Machine-learning estimates, not calculations

compound  functional  remark  W_sep [J/m²]
P21/m TaSe3(10-1) on Fm-3m Pd(111)  ML-estimated r²SCAN+rVV10  -  1.2
P21/c Co2Al9(011)/Pm-3n Mo3Ge(111) interface  ML-estimated r²SCAN+rVV10  -  4.31
P-31m Li2ZrF6(10-10) on Pm-3m Ca3SnO(110)  ML-estimated r²SCAN+rVV10  -  0.54
Pm-3m PrHg(110)/P-3m1 HfTe2(0001) interface  ML-estimated r²SCAN+rVV10  -  1.04
Fm-3m LaH2(111)/P63/mmc Ti3SiC2(0001) interface  ML-estimated r²SCAN+rVV10  -  2.61
I4/mcm KInTe2(100)/I4/mmm Sr4As2O(101) interface  ML-estimated r²SCAN+rVV10  -  0.55
R-3m Sr2NI(0001)/P-3m1 CaCd2Sb2(0001) interface  ML-estimated r²SCAN+rVV10  -  0.21
P42/mnm IrO2(100)/P63/m Nb3Te4(10-10) interface  ML-estimated r²SCAN+rVV10  -  2.25
Pm-3m MgPd(110) on Fd-3m Ge(110)  ML-estimated r²SCAN+rVV10  this method failed a lab check: work of separation  2.17
Ru(0001)/LaScO3(010) interface  ML-estimated r²SCAN+rVV10  this method failed a lab check: a work of adhesion's change between two substrates  1.49
F-43m CdTe(110)/Pnma CaSnO3(100) interface  ML-estimated r²SCAN+rVV10  -  0.51
Pm-3m YPd3(100)/Fddd Ag2SO4(001) interface  ML-estimated r²SCAN+rVV10  this method failed a lab check: work of separation  2.2
P63/mmc Sr(10-10)/P21/c CaTiSiO5(100) interface  ML-estimated r²SCAN+rVV10  this method failed a lab check: work of separation  1.06
P6/mmm YCu5(10-10)/P-6m2 MoC(11-20) interface  ML-estimated r²SCAN+rVV10  -  3.64
P63/mmc Ti2AlN(0001)/Fdd2 PtF4(010) interface  ML-estimated r²SCAN+rVV10  this method failed a lab check: work of separation  7.19
Pm-3m CoAl(100)/Immm V3B4(110) interface  ML-estimated r²SCAN+rVV10  -  5.29
I4/mcm Zr2Ni(110)/Pm-3m Fe4N(111) interface  ML-estimated r²SCAN+rVV10  -  4.69
P-3m1 Ta2C(10-10) on P41212 Ti5Si4(001)  ML-estimated r²SCAN+rVV10  -  5.16
Fd-3m C(110)/F-43m ZnTe(110) interface  ML-estimated r²SCAN+rVV10  -  1.61
P-6m2 TaN(10-10)/Pnma SrNbO3(010) interface  ML-estimated r²SCAN+rVV10  -  2.4
Pnma Sb2Se3(100)/Cmcm Sr2Ta2O7(010) interface  ML-estimated r²SCAN+rVV10  -  0.29
P-6m2 ZrTe(11-20)/P63/mcm Sc5Ge3(0001) interface  ML-estimated r²SCAN+rVV10  -  1.98
P63/mmc Nb2GaC(0001)/Pm-3m TiRu(111) interface  ML-estimated r²SCAN+rVV10  -  4.61
Pm-3n Nb3Ge(100)/Im-3m Mo(100) interface  ML-estimated r²SCAN+rVV10  -  5.08
Ag(001)/ReB2(10−10) interface  ML-estimated r²SCAN+rVV10  this method has passed no lab check, and failed one on pairs that react  2.98
I41md NbAs(101)/Cmcm BaPdS2(110) interface  ML-estimated r²SCAN+rVV10  this method failed a lab check: work of separation  0.76
C2/m Nb6C5(11-1) on Fm-3m TbTe(100)  ML-estimated r²SCAN+rVV10  -  1.71
Fm-3m Pb(100)/Cmcm Al2TiO5(011) interface  ML-estimated r²SCAN+rVV10  this method failed a lab check: work of separation  0.32
Pnma Pd3B(010)/Pnma Ca2Si(001) interface  ML-estimated r²SCAN+rVV10  this method failed a lab check: work of separation  2.35
P63/mmc Cr2AlC(0001) on Pm-3m NbIr3(110)  ML-estimated r²SCAN+rVV10  -  5.58
I4/mmm Pt2Si(112)/P-4m2 AlInAs2(001) [zincblende (100)] interface  ML-estimated r²SCAN+rVV10  this method failed a lab check: work of separation  1.41
P63/mmc Mg(0001)/Fm-3m Na2Se(110) interface  ML-estimated r²SCAN+rVV10  this method failed a lab check: work of separation  0.47